Estimates from a network trained on simulations for materials that may not exist (not first-principles results).

According to ML-DFT-r2SCAN, U2PtIn2 (space group I4/mmm) has an ω<sub>p</sub> of 2.46 eV.